According to ML-r2SCAN, Zr35Ti36CoAl36 [R-3m] has an interband ε2 (5 eV) of 7.78.
At the ML-r2SCAN level, Pd8Ga2B [C2/m] shows an interband ε2 (5 eV) of 6.17.
At the ML-r2SCAN level, TaVMo4 [C2/m] shows an interband ε2 (5 eV) of 18.5.
According to ML-r2SCAN, BiRu4Zn3 [I4/mmm] has an interband ε2 (5 eV) of 7.81.
According to ML-r2SCAN, SrPd6Ga2 [C2/m] has an interband ε2 (5 eV) of 4.76.
At the ML-r²SCAN+rVV10 level, MnAg2SnBi8 [P-4m2] shows an interband ε2 (5 eV) of 4.62.
According to ML-r2SCAN, Mg5Co12As30Rh8 [P-6m2] has an interband ε2 (5 eV) of 11.2.
At the ML-r2SCAN level, CaHf2Pt5 [Pbam] shows an interband ε2 (5 eV) of 11.0.
According to ML-r2SCAN, Mg2Hf2Rh3 [R-3m] has an interband ε2 (5 eV) of 10.5.
According to ML-r2SCAN, BaNiZn [Pnma] has an interband ε2 (5 eV) of 3.02.
At the ML-r2SCAN level, Hf6CoO [P-1] shows an interband ε2 (5 eV) of 8.25.
At the ML-r2SCAN level, Y5SiNi4Pd [R3m] shows an interband ε2 (5 eV) of 6.46.
According to ML-r2SCAN, MgScZnSi2 [I-4m2] has an interband ε2 (5 eV) of 9.4.
According to ML-r2SCAN, ScFe2SiC [Cmcm] has an interband ε2 (5 eV) of 8.19.
According to ML-r2SCAN, CrRh5Pd4 [P4/mmm] has an interband ε2 (5 eV) of 4.63.
According to ML-r2SCAN, BaPtAs [P-6m2] has an interband ε2 (5 eV) of 6.55.
At the ML-r2SCAN level, BaIrSnGa2 [I4mm] shows an interband ε2 (5 eV) of 7.06.
According to ML-r2SCAN, Y10SiAs5Se2O2 [C2/m] has an interband ε2 (5 eV) of 7.78.
At the ML-r2SCAN level, Y2FePt3 [R-3m] shows an interband ε2 (5 eV) of 7.24.
At the ML-r2SCAN level, Ni2AgCr3 [P4/mmm] shows an interband ε2 (5 eV) of 7.55.
According to ML-r2SCAN, YMg5Sc6Sn9BIr2 [P-6m2] has an interband ε2 (5 eV) of 9.3.
According to ML-r2SCAN, Ni2Se [P4/nmm] has an interband ε2 (5 eV) of 5.32.
According to ML-r2SCAN, Pd2ZrAgSi [P4/mmm] has an interband ε2 (5 eV) of 8.09.
At the ML-r2SCAN level, Sc4Mn5Ga [P4/mmm] shows an interband ε2 (5 eV) of 7.81.